hexagonal Br4 Cl2 K2 Ru1 in P-62c by ML-r2SCAN+rVV10 => predicted smallest direct gap 0.44 eV
tetragonal Be1 Ge1 Te4 Tl2 in I-42m by ML-hybrid DFT (HSE06) => predicted smallest direct gap 0.77 eV
orthorhombic Cl2 H1 La1 in Pnma by ML-DFT (r2SCAN) => predicted smallest direct gap 4.47 eV
triclinic Ba2 O8 Sb2 in P-1 by ML-hybrid DFT (HSE06) => predicted smallest direct gap 4.33 eV